Machine-learning estimates, not calculations

{"formula": "m-HfO2", "case": "strontium in place of one hafnium atom beside aluminum in place of one hafnium atom", "xc": "ML-estimated HSE06", "pair binding energy (Al_Hf(0) + Sr_Hf(0) → Al_Hf–Sr_Hf(0)) [eV]": 1.73}
{"formula": "cassiterite (SnO2)", "case": "Mo_Sn-Na_i complex", "xc": "ML-predicted HSE06", "binding energy with the Fermi level at the conduction band's bottom [eV]": 0.15}
{"formula": "Al2O3", "sg": "C2/m", "case": "Ta_Al–V_Al pair in the -2 charge state, θ-phase", "xc": "ML-estimated r2SCAN", "rate-limiting migration barrier [eV]": 2.79}
{"formula": "Co", "case": "substitutional Sc on the Co sublattice diffusing with a Co vacancy, hcp", "xc": "ML-predicted r2SCAN", "migration barrier [eV]": 1.1}